ML estimates for possibly hypothetical materials (not calculations).

CaCo3Cu3Pt (space group Pmmm)
functional: ML-r²SCAN
plasma frequency ω_p: 4.32 eV